Properties predicted by machine learning for possibly hypothetical materials (not first-principles results)

When a film of Ra(110) on Sr2Ru3O10(110) is calculated with ML-r²SCAN+rVV10 (remark: this method failed a lab check), the separation work is 4.07 J/m2.
We ran ML-r²SCAN+rVV10 on amorphous Si0.684C0.316:H (43 at.% H, 2.721 g/cc) (remark: a learned potential made the glass) and found that its formation energy per atom (E_form) is 0.20 eV atom⁻¹.